Surrogate-model predictions

ML-predicted HSE06 run on polar orthorhombic HfO2 (space group Pca21), extra, interstitial Ni atom beside a vacancy on the O site (remark: shallow levels aren't counted) finished: +2/0 charge-state transition energy above the VBM = 3.84 eV